Rough figures, taken from calculations and perturbed at random.

Q: What is the approximate r²SCAN partitioning energy (bulk In0.25Ga0.75As minus bulk GaAs) for S in place of As at the interface of In0.25Ga0.75As on GaAs(001) (1.56×10¹⁴ per cm²)? A: -0.34 eV.
Here the partitioning energy (bulk In0.25Ga0.75As minus bulk GaAs) for Mg in place of Ga or In at the interface of In0.25Ga0.75As on GaAs(001) (1.56×10¹⁴ per cm²) is given by approximate r²SCAN as -0.4 eV.
Within approximate HSE06, the partitioning energy (bulk Si0.5Ge0.5 minus bulk Ge) for arsenic replacing germanium or silicon at the interface of Si0.5Ge0.5 grown on (001)-oriented germanium (1.55 × 10¹⁴ atoms per square centimeter) (remark: the alloy is an ordered stand-in) comes to about -0.26 eV.
Within approximate r²SCAN, the E(solute in Ge) − E(solute in Si0.25Ge0.75) for Tl_Ge or Tl_Si at the Ge/Si0.25Ge0.75(001) heterointerface (1.59 × 10¹⁴ atoms per square centimeter) (remark: the alloy is an ordered stand-in) comes to -0.1 eV.
The approximate HSE06 partitioning energy (bulk Si0.5Ge0.5 minus bulk Ge) for the lithium interstitial defect at the interface formed by Si0.5Ge0.5 on the (001) face of germanium (1.55 × 10¹⁴ atoms per square centimeter) (remark: the alloy is an ordered stand-in) is -0.03 eV.
Applied to interfacial N-site Sb in the In0.25Ga0.75N/GaN(0001) heterostructure (2.85 × 10¹⁴ atoms per square centimeter), approximate HSE06 gives the partitioning energy (bulk In0.25Ga0.75N minus bulk GaN) as -0.39 eV.
Property: partitioning energy (bulk In0.5Al0.5As minus bulk In0.5Ga0.5As); system: interstitial F at the In0.5Al0.5As/In0.5Ga0.5As(001) interface (1.44 × 10¹⁴ atoms per square centimeter); approximate HSE06 value: about -0.65 eV.
The approximate r²SCAN number for the E(solute in Ge) − E(solute in Si0.25Ge0.75) of In_Ge or In_Si at the Ge/Si0.25Ge0.75(001) heterointerface (1.59 × 10¹⁴ atoms per square centimeter) (remark: the alloy is an ordered stand-in) is -0.2 eV.
Within the approximate HSE06 approximation, the E(solute in Si) − E(solute in Si0.75Ge0.25) for Mg in place of Ge or Si at the interface of Si on Si0.75Ge0.25(001) (1.66×10¹⁴ per cm²) (remark: the alloy is an ordered stand-in) takes the value about 0.16 eV.
The approximate r²SCAN value of the impurity energy in bulk germanium relative to bulk silicon for Br as an interstitial at the interface of Ge on Si(110) (1.59×10¹⁴ per cm²) (remark: another sort of site lies lower) is -0.23 eV.
In approximate HSE06, the partitioning energy (bulk In0.25Ga0.75As minus bulk GaAs) associated with B in place of Ga or In at the interface of In0.25Ga0.75As on GaAs(001) (1.56×10¹⁴ per cm²) is -0.03 eV.
Turning to F_i at the Ge/Si(111) heterointerface (1.95 × 10¹⁴ atoms per square centimeter) (remark: another sort of site lies lower), the approximate r²SCAN impurity energy in bulk germanium relative to bulk silicon amounts to -0.02 eV.
The partitioning energy (bulk Si0.75Ge0.25 minus bulk Si) for Mg substituting for Ge or Si at the Si0.75Ge0.25/Si(110) heterointerface (1.19 × 10¹⁴ atoms per square centimeter) (remark: another sort of site lies lower; the alloy is an ordered stand-in), according to approximate r²SCAN, is -0.4 eV.
Note on In_Ge or In_Si at the Ge/Si(111) interface (1.95 × 10¹⁴ atoms per square centimeter): impurity energy in bulk germanium relative to bulk silicon with approximate HSE06 is -0.6 eV.
